Estimates, from a fitted model

# ML-estimated lattice constant a [Å]; ML-estimated melting point [K]
Nb<sub>2</sub>SeB<sub>0.17</sub>C<sub>0.83</sub> (space group P6<sub>3</sub>/mmc): 3.42 2166
Co<sub>6</sub>ZnInN<sub>2</sub> (space group Pm-3m): 4.09 1398
CuBi<sub>0.91</sub>Pb<sub>0.09</sub>TeO (space group P4/nmm): 4.05 1095
Mg<sub>3</sub>BiH<sub>3</sub>O<sub>6</sub> (space group P6<sub>3</sub>/m): 6.7 1236
NaMgP (space group F-43m): 5.45 1400
CoH<sub>7</sub>C<sub>3</sub>NS<sub>6</sub> (space group P6<sub>3</sub>): 10.8 532
TiFeBi0.91Sm0.09PbO6 (space group #99): 3.84 1299
Cu<sub>3</sub>P<sub>2</sub>Pb<sub>3</sub>WO<sub>14</sub> (space group P321): 9.0 1288